Surrogate-model predictions

Calculations on a Ti3B4 (001) [Immm]/MnPd (110) [P4/mmm] junction with ML-predicted r2SCAN+rVV10 yield a work of separation of 3.3 J m-2. With ML-predicted r2SCAN+rVV10, we obtain for a NaBr (100) [Fm-3m]/KErS2 (0001) [R-3m] junction a work of separation of 0.2 J m-2. Calculations on a Ru5Si3 (010) [Pbam]/FePd (001) [P4/mmm] junction with ML-predicted r2SCAN+rVV10 yield a work of separation of 4.8 J m-2. Calculations on a CaZn2As2 (0001) [P-3m1]/CaZn2P2 (0001) [P-3m1] junction with ML-predicted r2SCAN+rVV10 yield a work of separation of 1.5 J m-2. With ML-predicted r2SCAN+rVV10, we obtain for Zn (0001)/Ni2B (112) (remark: this method has passed no lab check, and failed one on pairs that react) a work of separation of 3.1 J m-2. Calculations on a Pt3Si (11-1) [C2/m]/Mo5Si3 (101) [I4/mcm] junction with ML-predicted r2SCAN+rVV10 yield a work of separation of 4 J m-2. Calculations on a NbIr3 (100) [Pm-3m]/PtGeSe (010) [Pca21] junction with ML-predicted r2SCAN+rVV10 (remark: this method failed a lab check: work of separation) yield a work of separation of 2.7 J m-2. Calculations on a HfB12 (111) [Fm-3m]/TaN (10-10) [P-62m] junction with ML-predicted r2SCAN+rVV10 yield a work of separation of 5.1 J m-2. Calculations on Pm-3m LaZn(111) on I4/mmm Sr2TiO4(001) with ML-predicted r2SCAN+rVV10 (remark: this method failed a lab check: work of separation) yield a work of separation of 1 J m-2. With ML-predicted r2SCAN+rVV10, we obtain for Pnma Ir2Si(010) on P21/c Ba2TiO4(10-1) (remark: this method failed a lab check: work of separation) a work of separation of 1.2 J m-2. Calculations on an AlB2 (10-11) [P6/mmm]/TiS3 (001) [P21/m] junction with ML-predicted r2SCAN+rVV10 (remark: this method failed a lab check: work of separation) yield a work of separation of 0.9 J m-2. With ML-predicted r2SCAN+rVV10, we obtain for a SrZrN2 (10-14) [R-3m]/K2PtCl6 (100) [Fm-3m] junction a work of separation of 1 J m-2.